Surrogate-model predictions

{"formula": "hexagonal gallium nitride", "case": "scandium dopant on a gallium site neighboring a calcium dopant on a gallium site", "xc": "ML-HSE", "binding energy (positive if they attract) (between neutral defects) [eV]": 0.03}